Calculated results with some random noise added

{"compound": "wurtzite GaN", "space_group": "P6_3mc", "system": "substitutional Mg impurity at the Ga site complexed with a Ga vacancy", "method": "approximate hybrid DFT (HSE06)", "remark": "Mg_Ga–v_Ga can rearrange into a lower defect", "association energy for (Mg_Ga–V_Ga) (q = -3) from Mg_Ga (q = -1) + V_Ga (q = -2) (positive means attraction) [eV]": -0.6}
{"compound": "o-HfO2", "space_group": "Pca2_1", "system": "substitutional Si impurity at the Hf site complexed with an O vacancy", "method": "approximate hybrid DFT (HSE06)", "association energy for (Si_Hf–V_O) (q = 0) from Si_Hf (q = 0) + V_O (q = 0) (positive means attraction) [eV]": 0.61}